Values estimated by a neural network for materials that may not exist (not calculations)

Compound, Symmetry, Theory, Formation energy [eV/atom]
monoclinic Os3O5, P21/c, ML-r²SCAN, -0.9
Mg2Rh4SiTe, P4/mmm, ML-r²SCAN, -0.6
LaZr3Ir7Sn7, P4/nmm, ML-r²SCAN, -0.7
Sc4MgO, C2/c, ML-r²SCAN, -1.0
tetragonal Co2LuCaC2, P-4m2, ML-r²SCAN, -0.2
cubic SnCo6La12, Im-3, ML-r²SCAN, -0.1
tetragonal Ga3Zn4RhBa2, I4/mmm, ML-r²SCAN, -0.4
U2CeN3, P-3m1, ML-r²SCAN, -1.6
Y2MgCu3Co4, P-4m2, ML-r²SCAN, 0.0
tetragonal Al2GaLa5, I4/mcm, ML-r2SCAN+rVV10, -0.4
tetragonal Pt6VSi, P4/mmm, ML-r²SCAN, -0.5
GeSeI, C2/m, ML-r2SCAN+rVV10, -0.2